C10H12Br2O2 in P-1 | ML-r2SCAN+rVV10 | modulus of rigidity (G): 5.9 GPa
Ni4Te in Fdd2 | ML-DFT (r2SCAN) | modulus of rigidity (G): 47.1 GPa
V4InNi5P8 in I4/mmm | ML-DFT (r2SCAN) | modulus of rigidity (G): 81 GPa
Y$_{2}$NiCuC in P4/mmm, #123 | ML-DFT (PBEsol) | modulus of rigidity (G): 52 GPa
LaNi(SO$_{4}$)(OH)$_{3}$ in Pnma, #62 | ML-r2SCAN+U | modulus of rigidity (G): 34.2 GPa
Mg$_{2}$ZrCr$_{2}$N$_{5}$ in R$\bar{3}$m, #166 | ML-DFT (PBEsol) | modulus of rigidity (G): 143 GPa
Ba$_{6}$Nb$_{3}$Cu$_{3}$Pt$_{4}$ in R$\bar{3}$m, #166 | ML-DFT (r2SCAN) | modulus of rigidity (G): 13.0 GPa
Mn$_{4}$In$_{3}$Cu$_{2}$B$_{8}$ in P$\bar{1}$, #2 | ML-r2SCAN+rVV10 | modulus of rigidity (G): 66 GPa
C$_{7}$H$_{9}$Br$_{4}$NTi in Aea2, #41 | ML-DFT (r2SCAN) | modulus of rigidity (G): 4.37 GPa
Pd$_{2}$GaAs in P2$_{1}$, #4 | ML-r2SCAN+rVV10 | modulus of rigidity (G): 39.0 GPa
Ti$_{7}$ZnSi$_{4}$Os in P4$_{2}$/m, #84 | ML-DFT (r2SCAN) | modulus of rigidity (G): 89 GPa
LaGa3O6 in P-1 | ML-DFT (r2SCAN) | modulus of rigidity (G): 54 GPa